Task: estimate the ML-r²SCAN with HSE06's shift result for amorphous P80Se20 oxide (remark: a learned potential made the glass; this method failed a lab check).
Answer: predicted Tauc gap 5.13 eV

Task: estimate the ML-r²SCAN with HSE06's shift result for amorphous Al73B21Si6 oxynitride with 5% N (remark: a learned potential made the glass; this method failed a lab check).
Answer: predicted Tauc gap 5.89 eV

Task: estimate the ML-r²SCAN with HSE06's shift result for glassy Al0.73Hf0.27O1.23N0.27 (remark: a learned potential made the glass; this method failed a lab check).
Answer: predicted Tauc gap 4.66 eV

Q: What does ML-r²SCAN with HSE06's shift give for amorphous Hf74Ni20W6 oxynitride with 48% N (remark: a learned potential made the glass; this method failed a lab check)?
A: The predicted Tauc gap is 3.06 eV.

Q: What does ML-r²SCAN with HSE06's shift give for amorphous Si75La13B12 oxynitride with 9% N (remark: a learned potential made the glass; this method failed a lab check)?
A: The predicted Tauc gap is 6.04 eV.

Q: What does ML-r²SCAN with HSE06's shift give for amorphous B54Si30Ba16 oxynitride with 50% N (remark: a learned potential made the glass; this method failed a lab check)?
A: The predicted Tauc gap is 4.68 eV.

Task: estimate the ML-r²SCAN with HSE06's shift result for glassy Ga12Ge19Sb32S37 (at.%) (remark: a learned potential made the glass; this method failed a lab check).
Answer: predicted Tauc gap 0.56 eV

Task: estimate the ML-r²SCAN with HSE06's shift result for amorphous Zr63Si31Ti6 oxide (remark: a learned potential made the glass; this method failed a lab check).
Answer: predicted Tauc gap 4.81 eV

Task: estimate the ML-r²SCAN with HSE06's shift result for glassy Al2O3–SiO2–K2O (61.7 mol% Al2O3, 33.3 mol% SiO2, 5 mol% K2O) (remark: a learned potential made the glass; this method failed a lab check).
Answer: predicted Tauc gap 5.78 eV

Task: estimate the ML-r²SCAN with HSE06's shift result for amorphous Al73Si14Y13 oxide (remark: a learned potential made the glass; this method failed a lab check).
Answer: predicted Tauc gap 6.00 eV

Task: estimate the ML-r²SCAN with HSE06's shift result for glassy B0.75Te0.25O0.51N0.74 (remark: a learned potential made the glass; this method failed a lab check).
Answer: predicted Tauc gap 3.00 eV

Task: estimate the ML-r²SCAN with HSE06's shift result for glassy Ta65Y3Ge24Se8 (at.%) (remark: a learned potential made the glass; this method failed a lab check).
Answer: predicted Tauc gap 2.73 eV

Task: estimate the ML-r²SCAN with HSE06's shift result for glassy Ti29Sb41Te30 (at.%) (remark: a learned potential made the glass; this method failed a lab check).
Answer: predicted Tauc gap 1.13 eV

Task: estimate the ML-r²SCAN with HSE06's shift result for amorphous As11Se50Te39 (remark: a learned potential made the glass; this method failed a lab check).
Answer: predicted Tauc gap 0.82 eV

Q: What does ML-r²SCAN with HSE06's shift give for glassy SiO2–P2O5–TiO2 (56.1 mol% SiO2, 17 mol% P2O5, 26.9 mol% TiO2) (remark: a learned potential made the glass; this method failed a lab check)?
A: The predicted Tauc gap is 4.52 eV.

Q: What does ML-r²SCAN with HSE06's shift give for amorphous Si23Te41Se36 (remark: a learned potential made the glass; this method failed a lab check)?
A: The predicted Tauc gap is 1.14 eV.

Q: What does ML-r²SCAN with HSE06's shift give for glassy Ta2O5–La2O3–BaO (60.9 mol% Ta2O5, 20.9 mol% La2O3, 18.2 mol% BaO) (remark: a learned potential made the glass; this method failed a lab check)?
A: The predicted Tauc gap is 4.93 eV.

Q: What does ML-r²SCAN with HSE06's shift give for amorphous Ta50Ba19C16Ti15 oxide (remark: a learned potential made the glass; this method failed a lab check)?
A: The predicted Tauc gap is 4.48 eV.

Task: estimate the ML-r²SCAN with HSE06's shift result for glassy Si0.64Al0.29Ca0.07O1.13N0.44 (remark: a learned potential made the glass; this method failed a lab check).
Answer: predicted Tauc gap 5.58 eV

Q: What does ML-r²SCAN with HSE06's shift give for glassy Mg0.91Al0.09O0.81N0.15 (remark: a learned potential made the glass; this method failed a lab check)?
A: The predicted Tauc gap is 3.26 eV.

Task: estimate the ML-r²SCAN with HSE06's shift result for glassy SiO2–Al2O3–TiO2 (72.9 mol% SiO2, 17.6 mol% Al2O3, 9.4 mol% TiO2) (remark: a learned potential made the glass; this method failed a lab check).
Answer: predicted Tauc gap 4.58 eV

Task: estimate the ML-r²SCAN with HSE06's shift result for glassy Ta2O5–HfO2–ZnO–Nb2O5 (47.7 mol% Ta2O5, 30.8 mol% HfO2, 15.4 mol% ZnO, 6.2 mol% Nb2O5) (remark: a learned potential made the glass; this method failed a lab check).
Answer: predicted Tauc gap 4.59 eV

Task: estimate the ML-r²SCAN with HSE06's shift result for glassy Ge19Si47Se34 (at.%) (remark: a learned potential made the glass; this method failed a lab check).
Answer: predicted Tauc gap 1.26 eV

Task: estimate the ML-r²SCAN with HSE06's shift result for amorphous In34Sn29Ga23Al14 oxide (remark: a learned potential made the glass; this method failed a lab check).
Answer: predicted Tauc gap 2.57 eV

Q: What does ML-r²SCAN with HSE06's shift give for glassy Ta0.47Sr0.26Si0.27O0.81N0.78 (remark: a learned potential made the glass; this method failed a lab check)?
A: The predicted Tauc gap is 3.48 eV.

Task: estimate the ML-r²SCAN with HSE06's shift result for amorphous Si92La8 oxide (remark: a learned potential made the glass; this method failed a lab check).
Answer: predicted Tauc gap 6.80 eV

Q: What does ML-r²SCAN with HSE06's shift give for amorphous Fe50Si30W20 oxide (remark: a learned potential made the glass; this method failed a lab check)?
A: The predicted Tauc gap is 4.24 eV.

Task: estimate the ML-r²SCAN with HSE06's shift result for glassy Ta2O5–MgO–Nb2O5 (44 mol% Ta2O5, 50.7 mol% MgO, 5.2 mol% Nb2O5) (remark: a learned potential made the glass; this method failed a lab check).
Answer: predicted Tauc gap 4.68 eV

Q: What does ML-r²SCAN with HSE06's shift give for glassy Al2O3-Ga2O3 (molar ratio 90:10) (remark: a learned potential made the glass; this method failed a lab check)?
A: The predicted Tauc gap is 5.04 eV.

Q: What does ML-r²SCAN with HSE06's shift give for glassy Ge50Sb27Se23 (at.%) (remark: a learned potential made the glass; this method failed a lab check)?
A: The predicted Tauc gap is 0.32 eV.

Task: estimate the ML-r²SCAN with HSE06's shift result for amorphous Te74B16Bi10 oxide (remark: a learned potential made the glass; this method failed a lab check).
Answer: predicted Tauc gap 3.63 eV

Task: estimate the ML-r²SCAN with HSE06's shift result for glassy Al0.46Sr0.35Si0.19O0.61N0.54 (remark: a learned potential made the glass; this method failed a lab check).
Answer: predicted Tauc gap 3.88 eV